Machine-learning estimates, not calculations

{"formula": "Pm-3n W(110) on P-3m1 CaMg2N2(10-11)", "xc": "ML-estimated r²SCAN+rVV10", "remark": "this method failed a lab check: work of separation", "interface separation energy [J m-2]": 2.8}
{"formula": "P63/mmc LiO(11-20) on R-3c LaAlO3(11-20)", "xc": "ML-estimated r²SCAN+rVV10", "interface separation energy [J m-2]": 2.2}
{"formula": "film of cubic Mg₂Si(110) on tetragonal ZrO₂(100)", "xc": "ML-estimated r²SCAN+rVV10", "interface separation energy [J m-2]": 1.4}
{"formula": "film of orthorhombic Ni₂Ge(100) on cubic NdCd(110)", "xc": "ML-estimated r²SCAN+rVV10", "interface separation energy [J m-2]": 2.8}